Surrogate-model predictions

3C-silicon carbide in F-43m, No. 216, fluorine interstitial defect paired with a boron-for-silicon substitution by ML-estimated HSE06 hybrid DFT (remark: shallow levels aren't counted) → (+/0) level relative to the valence band maximum 0.1 eV
h-BN in P63/mmc, Mg on B's site next to Ta on B's site by ML-predicted HSE06 hybrid DFT (remark: shallow levels aren't counted) → (0/−) level relative to the valence band maximum 4.01 eV